Estimated by a model fitted to DFT

At the ML-predicted r²SCAN+rVV10 level, P6/mmm SrAg5(10-10) on Pm-3m LaZn(110) shows a work of separation per unit area of 1.8 J/m2.
At the ML-predicted r²SCAN+rVV10 level, a cubic CdSe(100)/chalcopyrite-type CuPN$_{2}$(101) stack shows a work of separation per unit area of 1.4 J/m2.
At the ML-predicted r²SCAN+rVV10 level, a hexagonal Zr$_{5}$Si$_{3}$(0001)/MAX-phase V$_{2}$GaC(0001) stack shows a work of separation per unit area of 4.5 J/m2.
At the ML-predicted r²SCAN+rVV10 level, a cubic V$_{3}$Sb(111)/orthorhombic SrZnO$_{2}$(001) stack (remark: this method failed a lab check: work of separation) shows a work of separation per unit area of 2.5 J/m2.